# Output of a DFT surrogate (not simulated directly)

| Crystal | Symmetry | System | Theory | Remark | Result |
|---|---|---|---|---|---|
| Ge7H6O2S5 | P21 | - | ML-r²SCAN+rVV10 shifted to the HSE06 gap | - | Δn(λ → ∞) 0.125 |
| Im-3m Mo(100) on F-43m AlP(110) | - | - | ML-r²SCAN+rVV10 with HSE06 band edges | this method failed a lab check | hole Schottky barrier 1.52 eV |
| LaScTa2Pd2 | C2/m | - | ML-r2SCAN meta-GGA | - | cohesive energy 5.73 eV atom⁻¹ |
| antimony(V) selenide | Fdd2 | - | ML-HSE06 hybrid DFT | - | refractive index n 2.71 |
| Ta2TiNi4As4 | Pm | - | ML-r2SCAN meta-GGA | - | root mean square (RMS) electron velocity on the Fermi surface 1.78 ×10⁵ m/s |
| Ni2Pt8Au | C2/m | - | ML-r2SCAN meta-GGA | - | V/N 14.8 Å³/atom |
| ordered Cd0.75Zn0.25O | P4/mmm | absolute temperature 300 K | ML-r2SCAN meta-GGA | - | median τ of heat-carrying phonons 11.5 ps |
| ordered In0.875Al0.125P | F-43m | - | ML-r²SCAN+rVV10 and r²SCAN | - | magnitude of the hydrostatic piezoelectric coefficient dh 0.00 pC/N |
| NaSrBr3 | R-3 | - | ML-r²SCAN+rVV10 | - | electron eff. mass (ab plane) 0.35 m₀ |
| SrSc2F8 | C2/m | - | ML-r²SCAN shifted to the HSE06 gap | - | α_direct at λ = 589 nm 0.0 per μm |
| glassy Hf0.51Ba0.49Ox | - | - | ML-r²SCAN+rVV10 | a learned potential made the glass | mean nearest-neighbour bond distance 2.435 angstrom |
| AgPrSb2 | I-42d | - | ML-r²SCAN+rVV10 | - | V/N 26.8 Å³/atom |